Estimates, from a fitted model

Columns: ML-estimated thermal expansion coefficient α [ppm/K]; ML-estimated formation enthalpy [eV/atom]; ML-estimated thermal conductivity λ [W/(m K)]; ML-estimated melting point [K]
V3NaBaO9 | 11.0 -2.6 1.6 1152
CoCr1.99Mg0.01O4 | 7.3 -2.1 9 2363
Co0.2Ni0.8O | 11.2 -1.3 14 2040
Fe3DyCu4O10 | 9.0 -1.6 3.6 1447
CoGe2 | 14.5 -0.14 33 1150
WVO4 | 7.0 -2.4 6.0 1881
K0.2Cs0.8F | 33.7 -2.9 0.69 951
BeGeAs2 | 6.2 -0.21 37 1392
Pr2NbC3 | 7.8 -0.50 11 2376
Ge4In2NiPr2 | 14.9 -0.63 13 1206
Ag5Cu6 | 17.5 0.05 310 1158
V2Ga2O7 | 7.2 -2.4 3.0 1634
Pt0.2Rh0.8 | 8.5 0.01 110 2051
KLa0.5Nd0.5PdO3 | 12.9 -2.2 2.5 1720
Na0.94Ti0.2Ni0.8O2 | 13.9 -1.8 3.3 1431
PdYb6SrBr4O21 | 16.0 -1.9 1.7 1275
orthorhombic SnTi3O8 [Pbcn, No. 60] | 7.6 -2.9 5.1 1848
Sc0.9In0.1F3 | -1.7 -4.1 5.8 1657
Ti0.88Mo0.12N | 9.2 -1.6 25 2708
SnEuKS4 | 18.3 -1.3 1.3 1122
Ir2PbO4 | 7.6 -0.9 4.3 1515
MnGe2 | 18.3 -0.07 11 1030
Nb0.8Mg0.2 | 8.1 0.05 17 1790
La2Rb4S5 | 18.9 -1.9 1.1 1382
CuCdCl4 | 20.1 -1.0 1.2 709
GeTi5Ga2 | 11.0 -0.54 5.8 1812
ordered K0.5Li1.5O | 24.4 -1.8 4.7 1228
Mo0.89Fe0.11 | 7.1 0.02 26 2283
BBa6VO10 | 13.7 -3.0 1.1 1698
MoAl2SrBaO8 | 7.6 -3.0 2.1 1714
cubic SnMo2O8 [P213, No. 198] | 0.7 -1.9 3.9 1300
Cs2PbSe2O8 | 26.1 -1.4 0.8 988